Rough figures, taken from calculations and perturbed at random.

Density functional theory with approximate DFT-HSE06 puts the migration barrier (in all three dimensions) for the O–vacancy pair moving on the Si sublattice in SiC (F-43m, no. 216, 3C, q=-2, unpaired electrons: 2) (remark: If the spin changes on the way, to 0 unpaired electrons, the barrier in r2SCAN could be as low as 6.79 eV; If the spin changes on the way, to 0 unpaired electrons, the barrier in HSE06 could be as low as 6.85 eV; In r2SCAN, in the smaller cell, this record's own spin lies at only 7.41 eV at the highest saddle of the path with 0 unpaired electrons) at about 8.4 eV.
The approximate r²SCAN+rVV10 functional places the work of separation for I-42m Cu2HgSiTe4(110) on P63/mmc WSe2(0001) at 0.46 J/m².
For a system consisting of Ni migration by the vacancy mechanism in TiSi2 (Fddd, C54, on Ti's site, paired with a vacancy of Ti), the approximate DFT-r2SCAN migration barrier (along [1 1 0]) is 4.43 eV.
The approximate DFT-r2SCAN value of the transition level above valence band (-1/-3) for C on O's site next to interstitial H in alpha-Al2O3 (R-3c) (remark: the host may rearrange around C_O–H_i(-3)) is about 7.57 eV.
Result for a Ge–C defect pair (Ge_Zr–C_O) in m-ZrO₂, approximate DFT-HSE06 level, binding energy (positive if they attract) (between neutral defects): about 1.6 eV.
Approximate r²SCAN (VASP, relaxed) predicts the shift of the electron barrier for the aluminum dopant occupying germanium site 3 in atomic plane 1, surrounded by 2 Ti, 1 Ge and 2 Si atoms, in sample 3 of the interface between Si₀.₅Ge₀.₅ and amorphous Ti₀.₃₃(Si,Ge)0.67 to be 0.3 eV.
